Estimates for ideal, clean interfaces

SrS2(001) [I4/mcm] with a MgO(100) [Fm-3m] overlayer
functional: ML-r2SCAN+rVV10
work of separation: 0.32 J/m²

Li3TaO4(001) [C2/c] with an Al(100) [Fm-3m] overlayer
functional: ML-r2SCAN+rVV10
remark: this method failed a lab check: work of separation
work of separation: 0.65 J/m²

CsGeI3(11-20) [R3m] with a Cu2CdGeTe4(110) [I-42m] overlayer
functional: ML-r2SCAN+rVV10
work of separation: 0.3 J/m²

Fe(100) [Im-3m] with a Pb(100) [Fm-3m] overlayer
functional: ML-r2SCAN+rVV10
work of separation: 2.16 J/m²

Mo3Ge(100) [Pm-3n] with a Pt(110) [Fm-3m] overlayer
functional: ML-r2SCAN+rVV10
work of separation: 5.52 J/m²

InSb(111)A [F-43m] with a ZrO2(111) [Fm-3m] overlayer
functional: ML-r2SCAN+rVV10
work of separation: 0.43 J/m²

SnO2(110) [P4_2/mnm] with a LuNbO4(110) [C2/c] overlayer
functional: ML-r2SCAN+rVV10
work of separation: 1.17 J/m²

P4/mbm Hf3Ge2(100) on Pnma GeS(001)
functional: ML-r2SCAN+rVV10
remark: this method failed a lab check: work of separation
work of separation: 2.97 J/m²

Bi2OS2(001) [P4/nmm] with a Zr5Te4(110) [I4/m] overlayer
functional: ML-r2SCAN+rVV10
remark: this method failed a lab check: work of separation
work of separation: 0.66 J/m²

Nb3Ge(100) [Pm-3n] with a FeCo(110) [Pm-3m] overlayer
functional: ML-r2SCAN+rVV10
work of separation: 4.15 J/m²

RuIn3(101) [P4_2/mnm] with a Ni3Se2(01-12) [R32] overlayer
functional: ML-r2SCAN+rVV10
remark: this method failed a lab check: work of separation
work of separation: 1.77 J/m²

PbTi3O7(001) [P2_1/m] with a MnAl(001) [P4/mmm] overlayer
functional: ML-r2SCAN+rVV10
remark: this method failed a lab check: work of separation
work of separation: 1.91 J/m²

AgCoO2(0001) [P6_3/mmc] with an Al(110) [Fm-3m] overlayer
functional: ML-r2SCAN+rVV10
remark: this method failed a lab check: work of separation
work of separation: 3.46 J/m²

Na(110) [Im-3m] with a CoPt(001) [P4/mmm] overlayer
functional: ML-r2SCAN+rVV10
work of separation: 1.89 J/m²

LaRh2(110) [Fd-3m] with a Cu3Sn(100) [Pmmn] overlayer
functional: ML-r2SCAN+rVV10
work of separation: 2.59 J/m²

Hf2S(10-10) [P6_3/mmc] with a SrMg(110) [Pm-3m] overlayer
functional: ML-r2SCAN+rVV10
work of separation: 1.57 J/m²

Na2Se(110) [Fm-3m] with a VIr3(110) [Pm-3m] overlayer
functional: ML-r2SCAN+rVV10
remark: this method failed a lab check: work of separation
work of separation: 1.54 J/m²

BN(110) [F-43m] with an YB4(100) [P4/mbm] overlayer
functional: ML-r2SCAN+rVV10
remark: this method failed a lab check: work of separation
work of separation: 1.69 J/m²

SnTe(100) [Fm-3m] with a SrGa4(112) [I4/mmm] overlayer
functional: ML-r2SCAN+rVV10
remark: this method failed a lab check: work of separation
work of separation: 0.84 J/m²

YNiBi(110) [F-43m] with a ScPt(110) [Pm-3m] overlayer
functional: ML-r2SCAN+rVV10
remark: this method failed a lab check: work of separation
work of separation: 2.17 J/m²

Fm-3m NdSb(100) on Fm-3m K2Se(110)
functional: ML-r2SCAN+rVV10
remark: this method failed a lab check: work of separation
work of separation: 0.45 J/m²

Ti3AlN(100) [Pm-3m] with a NbC(100) [Fm-3m] overlayer
functional: ML-r2SCAN+rVV10
work of separation: 2.78 J/m²

R-3m Sr3P2O8(0001) on P-3m1 PtS2(0001)
functional: ML-r2SCAN+rVV10
work of separation: 0.31 J/m²

CuAlSe2(110) [I-42d] with a ThTe(110) [Pm-3m] overlayer
functional: ML-r2SCAN+rVV10
remark: this method failed a lab check: work of separation
work of separation: 1.26 J/m²

LiRhO2(10-14) [R-3m] with a VB2(10-12) [P6/mmm] overlayer
functional: ML-r2SCAN+rVV10
remark: this method failed a lab check: work of separation
work of separation: 4.14 J/m²

RbDyS2(0001) [R-3m] with an AlP(111)A [F-43m] overlayer
functional: ML-r2SCAN+rVV10
work of separation: 0.29 J/m²

BiInO3(110) [Pna2_1] with a Ti3AlC(100) [Pm-3m] overlayer
functional: ML-r2SCAN+rVV10
remark: this method failed a lab check: work of separation
work of separation: 2.64 J/m²

Ba4Sb2O(001) [I4/mmm] with a PdCu3(100) [Pm-3m] overlayer
functional: ML-r2SCAN+rVV10
remark: this method failed a lab check: work of separation
work of separation: 1.54 J/m²

Pd(110) [Fm-3m] with a Ta(100) [Im-3m] overlayer
functional: ML-r2SCAN+rVV10
work of separation: 5.23 J/m²

CuAu(101) on NaCl(001) (rock salt structure)
functional: ML-r2SCAN+rVV10
remark: this method failed a lab check: a work of adhesion's change between two substrates
work of separation: 0.44 J/m²

KHoS2(0001) [R-3m] with a Zr2Si(001) [I4/mcm] overlayer
functional: ML-r2SCAN+rVV10
remark: this method failed a lab check: work of separation
work of separation: 0.38 J/m²

KO(110) [Cmce] with a NaI(100) [Fm-3m] overlayer
functional: ML-r2SCAN+rVV10
work of separation: 0.35 J/m²